Values estimated by a neural network for materials that may not exist:

1. monolayer TiS3 on Re(0001): ML-r2SCAN+rVV10 unrelaxed work of separation 3.77 J/m²
2. monolayer antimonene on Ag(111): ML-r2SCAN+rVV10 unrelaxed work of separation 0.90 J/m²
3. 1L-SnS/Y (0001) interface: ML-r2SCAN+rVV10 unrelaxed work of separation 4.32 J/m²
4. 1L-WS2/Ni (111) interface: ML-r2SCAN+rVV10 unrelaxed work of separation 1.23 J/m²
5. 1L-ZrSe2/As (0001) interface: ML-r2SCAN+rVV10 unrelaxed work of separation 0.30 J/m²
6. monolayer GaS on NbC(100): ML-r2SCAN+rVV10 unrelaxed work of separation 0.63 J/m²
7. 1L-Bi2Se3/VN (100) interface: ML-r2SCAN+rVV10 unrelaxed work of separation 0.56 J/m²
8. monolayer HfS2 on Ti3C2Cl2: ML-r2SCAN+rVV10 unrelaxed work of separation 0.24 J/m²